Output of a DFT surrogate for possibly hypothetical materials.

Within ML-r2SCAN+rVV10 with HSE06 band edges, tetragonal tellurium dioxide (101) contacted by cubic iridium(111) (remark: this method failed a lab check) is found to have an electron barrier height of 2.04 eV.
Within ML-r²SCAN, potassium in tungsten at 750 K is found to have a ΔG_seg (bulk → GB) of -2.70 eV.
amorphous Ga66K34 oxynitride with 14% N was studied in ML-r²SCAN (remark: a learned potential made the glass), where its ε_s equals 10.0.
Within ML-r²SCAN, Dy3Sc2TaFe33 (space group I-42m) is found to have a G of 63 GPa.
C20H24Cl2N8Ru (space group I4) was studied in ML-r2SCAN+rVV10, where its G equals 5.4 GPa.
A dilute Ru impurity in Au was studied in ML-r²SCAN, where its heat of solution with respect to the pure elemental solute equals 1.41 eV.
Within ML-r2SCAN with HSE06 band edges, F on O's site in SrWO4 (space group I41/a) (in the growth that favours it most) (remark: further charges may be stable) is found to have an E_form (E_F at midgap) of 0.62 eV.
Within ML-r2SCAN+rVV10, EuLu2Po4 (space group Pnnm) is found to have a formation energy per atom of -1.34 eV atom⁻¹.
Cr1 O6 Sc1 Sr3 (space group #167) was studied in ML-r2SCAN+rVV10, where its B_0 equals 128 GPa.
In2 La4 O9 (space group #14) was studied in ML-r²SCAN, where its ε_∞ equals 4.06.
Within ML-r2SCAN+rVV10, amorphous Cu35Zn35Li30 oxide (remark: a learned potential made the glass) is found to have a formation energy per atom (E_form) of -1.52 eV atom⁻¹.
B1 In1 Pb2 Se5 Tl1 (space group #12) was studied in ML-r2SCAN, quasi-harmonic to first order, where its mean linear thermal expansion coefficient at 300 K from r2SCAN equals 19.3 ppm/°C.
the WRh3/gallium nitride (000-1) interface was studied in ML-r²SCAN, where its interface energy equals 1.54 J m-2.
B2GeO5 (space group Cmcm) was studied in ML-r²SCAN, where its G equals 78 GPa.
Within ML-RPBE, the (10-10) face of C3 Hf1 Ta5 (space group #157) is found to have an adsorption energy of atomic hydrogen at the GGA-RPBE level of -1.14 eV.
rhombohedral gallium fluoride (0001) contacted by monoclinic molybdenum dioxide (010) was studied in ML-r2SCAN+rVV10 with HSE06 band edges (remark: this method failed a lab check), where its electron barrier height equals 1.96 eV.